Estimates, from a fitted model

ML-estimated thermal conductivity [W/(m K)]
H₄O₄ReTa: 3.0
CsMgF3: 2.3
NiNb₃Te₆: 1.9
Nd₃ZrSb₅: 9
Hf₃Ti₄Ni₃: 4.0
CoBO₃: 23
Pna2₁ K₂MgSiO₄: 2.1
ZrRuSb: 9